cadmium dibromide (CdBr2) in R-3m, #166
functional: ML-HSE06
optical dielectric constant: 3.7